Predictions of a model fitted to DFT for possibly hypothetical materials (not calculations)

Compound; Space group; System; Functional; Median phonon lifetime (heat-carrying modes) [ps]
Cd4Be3Ti3O12S; P-43n; at 300 K; ML-DFT-r2SCAN; 44
K2CuW2O8 (potassium copper tungsten oxide); P-1; at 300 kelvin; ML-DFT-r2SCAN; 5.4
ZnHf4(PO4)6; R-3; at 300 kelvin; ML-r2SCAN+U; 4.8
ZrZn2Se4 (zirconium zinc selenide); Pbam; at 300 kelvin; ML-r2SCAN+rVV10; 7.7
ZnGd2PtO5 (zinc gadolinium platinum oxide); Cm; at 300 kelvin; ML-DFT-r2SCAN; 10.5
Ba2CeO4 (barium cerium oxide); Pbam; at 300 kelvin; ML-DFT-r2SCAN; 10.3
GeSbTe; Pnna; at 300 K; ML-r2SCAN+rVV10; 24.6
Sr2CoSi2RhPb2O13; P-1; at 300 K; ML-DFT-r2SCAN; 4.14